Mn5Be5Si6 [Amm2] was studied in ML-r2SCAN, where its N(EF) equals 0.236 per eV per atom.
Within ML-r2SCAN, orthorhombic Sc₃Te₂Pb [Immm] is found to have a N(EF) of 0.487 per eV per atom.